Surrogate-model predictions

Calculations on the Sn_C-Cl_i complex in 3C-SiC (F-43m) with ML-estimated DFT-HSE06 (remark: shallow levels aren't counted) yield a transition level above valence band (+1/-1) of 2.07 eV. With estimated DFT-HSE06, we obtain for the La_In-V_In complex in bixbyite In2O3 (Ia-3) (remark: shallow levels aren't counted) a transition level above valence band (0/-3) of 2.21 eV. Calculations on the Mg_Si-Y_Si complex in low quartz (SiO2) with surrogate DFT-HSE06 (remark: shallow levels aren't counted) yield a transition level above valence band (-1/-2) of 4.31 eV. With ML-DFT-HSE06, we obtain for the C_Hf-Be_i complex in o-HfO2 (Pca21) (remark: shallow levels aren't counted) a transition level above valence band (+3/+2) of 0.53 eV. Calculations on the B_Zr-Sn_Zr complex in monoclinic ZrO2 with ML-estimated DFT-HSE06 (remark: shallow levels aren't counted) yield a transition level above valence band (0/-1) of 1.04 eV. With ML-predicted DFT-HSE06, we obtain for the Al_Sr-Mn_i complex in antiferrodistortive SrTiO3 (remark: shallow levels aren't counted) a transition level above valence band (+6/+5) of 0.32 eV. Calculations on the Ga_Al-Li_i complex in α-Al2O3 (R-3c) with estimated DFT-HSE06 (remark: shallow levels aren't counted) yield a transition level above valence band (+1/-1) of 6.64 eV. With ML-predicted DFT-HSE06, we obtain for the Lu_La-Cr_i complex in hexagonal La2O3 (remark: shallow levels aren't counted) a transition level above valence band (+3/+2) of 1.95 eV. Calculations on C at the Si position next to a vanadium interstitial in β-Si3N4 (P63/m) with ML-estimated DFT-HSE06 (remark: shallow levels aren't counted) yield a transition level above valence band (-1/-2) of 4.55 eV. With ML-DFT-HSE06, we obtain for the H_Si-In_Si complex in diamond cubic Si (remark: shallow levels aren't counted) a transition level above valence band (0/-1) of 0.13 eV. Calculations on the Ga_N-Be_i complex in wurtzite GaN (P63mc) with surrogate DFT-HSE06 (remark: shallow levels aren't counted) yield a transition level above valence band (+4/+3) of 0.47 eV. Calculations on the N_O-F_i complex in beta-Ga2O3 with ML-predicted DFT-HSE06 (remark: shallow levels aren't counted) yield a transition level above valence band (0/-1) of 2.58 eV. Calculations on the Mg_Si-Na_Si complex in tetragonal HfSiO4 (I41/amd) with surrogate DFT-HSE06 (remark: shallow levels aren't counted) yield a transition level above valence band (-2/-3) of 2.25 eV. With ML-DFT-HSE06, we obtain for the Be_Zn-O_i complex in monoclinic InGaZnO4 (P2/m) (ordered arrangement of the alloy atoms) (remark: shallow levels aren't counted) a transition level above valence band (+1/0) of 0.96 eV. With estimated DFT-HSE06, we obtain for the Hf_Zn-Ta_Zn complex in wurtzite ZnO (remark: shallow levels aren't counted) a transition level above valence band (+4/+3) of 1.31 eV. With ML-DFT-HSE06, we obtain for the Nb_B-H_i complex in hexagonal BN (remark: shallow levels aren't counted) a transition level above valence band (+3/+1) of 0.55 eV.